Estimates for ideal, clean interfaces

surrogate r²SCAN+rVV10 gives a hexagonal YSi2(10-10)/Hf3Ge2(111) stack a W_sep of 2.9 J m⁻².